Machine-learning estimates, not calculations

| Compound | Symmetry | Case | Functional | Result |
|---|---|---|---|---|
| monoclinic HfO₂ | - | pair made of a zirconium-for-hafnium substitution and an iodine-for-oxygen substitution | ML-predicted HSE06 hybrid DFT | pairing energy (I_O••••••• + Zr_Hf× -> (I_O–Zr_Hf)•••••••, positive if bound) -0.02 eV |
| 3C-SiC | F4̄3m | pair made of an oxygen interstitial defect and a beryllium-for-carbon substitution | ML-estimated HSE06 hybrid DFT | pairing energy (Be_C• + Oᵢ• -> (Be_C–Oᵢ)••, positive if bound) 2.7 eV |